Estimates for ideal, clean interfaces

ML-estimated r2SCAN+rVV10 predicts that Pm-3m YPd3(110) on I4/mmm In(101) has an interface separation energy of 2.93 J/m².

ML-estimated r2SCAN+rVV10 gives ScPt(110) [Pm3̄m]/LuRh₂(111) [Fd3̄m] an interface separation energy of 3.58 J/m².

ML-estimated r2SCAN+rVV10 gives P63/mcm Sc5Si3(0001) on P-3m1 BaMg2As2(0001) (remark: this method failed a lab check: work of separation) an interface separation energy of 2.3 J/m².

ML-estimated r2SCAN+rVV10 predicts that TiB₂(101̄2) [P6/mmm]/Lu(101̄0) [P6₃/mmc] has an interface separation energy of 4.38 J/m².

ML-estimated r2SCAN+rVV10 predicts that BaNb₄O₆(001) [P4/mmm]/MgO(100) [Fm3̄m] (remark: this method failed a lab check: work of separation) has an interface separation energy of 1.91 J/m².

ML-estimated r2SCAN+rVV10 gives P63/mmc Pm(0001) on Pmmn Cu3Al(001) an interface separation energy of 2.85 J/m².

ML-estimated r2SCAN+rVV10 gives IrO₂(100) [P4₂/mnm]/Ru₂B₃(101̄0) [P6₃/mmc] an interface separation energy of 3.6 J/m².

ML-estimated r2SCAN+rVV10 predicts that Zr₅Al₃C(101̄1) [P6₃/mcm]/RbNdS₂(101̄4) [R3̄m] (remark: this method failed a lab check: work of separation) has an interface separation energy of 1.24 J/m².

ML-estimated r2SCAN+rVV10 predicts that Sr(101̄0) [P6₃/mmc]/ScGe(010) [Cmcm] has an interface separation energy of 1.19 J/m².

ML-estimated r2SCAN+rVV10 predicts that SrCaSn(100) [Pnma]/Li₂ZrF₆(101̄0) [P3̄1m] has an interface separation energy of 0.52 J/m².

ML-estimated r2SCAN+rVV10 predicts that Ru(101̄1) [P6₃/mmc]/Nb₂AlC(0001) [P6₃/mmc] has an interface separation energy of 5.93 J/m².

ML-estimated r2SCAN+rVV10 gives TiAl(101)/Ti-terminated 312 MAX-structured Ti₃SiC₂(0001) (remark: this method has passed no lab check, and failed one on pairs that react) a work of interfacial separation per unit area of 3.94 J/m².